Rough figures, taken from calculations and perturbed at random

HfO2 (Pca21), Ta on Hf's site next to interstitial H
functional: approximate HSE06
binding energy Eb for Ta_{Hf}′′ + H_{i}′ ⇌ (Ta_{Hf}-H_{i})′′′ (positive means attraction): 0 eV